Neural-network predictions for materials that may not exist:

Compound  Symmetry  System  Method  Surface energy σ [J m-2]
cubic La3InN  Pm-3m  (110) slab  ML-r2SCAN+rVV10  1.18
rhombohedral Zr3ON  R3c  (01-12) slab  ML-DFT-r2SCAN  1.83